Values estimated by a neural network for materials that may not exist:

ML-HSE06 with spin–orbit coupling predicts that CdS0.75Te0.25/In0.5Ga0.5As on Al0.6875Ga0.3125As0.625Sb0.375(001) (remark: this method failed a lab check) has a hole barrier from the first layer into the second of -0.60 eV.

ML-r2SCAN+rVV10 gives the TiN(001) (rock salt type)/Nb(110) interface (remark: this method failed a lab check) a work of separation of 2.83 J/m².

an ML model of the study of a defect (r2SCAN+rVV10, against HSE06's band edges, with one trapped carrier's self-interaction removed) predicts that Li incorporated on the Hg sublattice in HgCd3S4 (P-43m) (remark: further charges may be stable) has a defect's formation energy in mid-gap, under the growth that favours it of 0.35 eV.

ML-HSEsol predicts that HgCdTeS (R3m) has a static permittivity of 13.8.

ML-HSE06 gives NaNH2 (Fddd) an estimated band gap of 3.38 eV.

ML-r²SCAN gives Mg3SiPN5 (P-1) an electronic permittivity by r2SCAN of 4.06.

ML-r²SCAN gives Na6Pb3As4S16 (R3m) an electronic permittivity of 5.41.

ML-r2SCAN+rVV10 predicts that Hg3CdO4 (P-43m) (remark: without LO-TO splitting) has a top optical phonon of 461 cm-1.

ML-r2SCAN with HSE06 band edges gives a P interstitial in Na2GeSe3 (P2_1/c) (at the defect's most favorable μ limit) (remark: further charges may be stable) a formation energy with Fermi level in mid gap of 1.74 eV.

ML-HSE06+D3 gives Mo17ReSe36 (P-6m2) an energy of formation of -0.69 eV/atom.

ML-HSE06 with spin–orbit coupling predicts that the Zn0.1875Cd0.4375Mg0.375S/Al0.875In0.125P heterojunction, strained to ZnSe (001) (remark: this method failed a lab check) has a hole barrier from the first layer into the second of -1.08 eV.

ML-HSE06 with spin–orbit coupling predicts that the GaAs0.4375P0.0625Sb0.5/Ga0.3125In0.6875P heterojunction, strained to In0.125Ga0.875As (001) (remark: this method failed a lab check) has a hole barrier from the first layer into the second of 0.98 eV.

an ML model of a dielectric-dependent hybrid with spin–orbit coupling predicts that the β-Ga1.5In0.5O3/β-Ga1.5Al0.5O3 heterojunction, strained to β-Ga2O3 (−201) (remark: this method failed a lab check) has a hole barrier from the first layer into the second of 0.32 eV.

ML-r2SCAN+rVV10 predicts that K2PdSb2(010) surface (Cmcm) (from the bulk band edges) has an ionization energy of 2.72 eV.

ML-r²SCAN gives BaY2Fe3Cu3Se10 (Pnma) an energy of formation of -1.03 eV/atom.

ML-HSE06 with spin–orbit coupling gives the Sn0.125Si0.875/AlP0.6875As0.3125 heterojunction, strained to GaAs (001) (remark: this method failed a lab check) an electron barrier from the first layer into the second of 0.05 eV.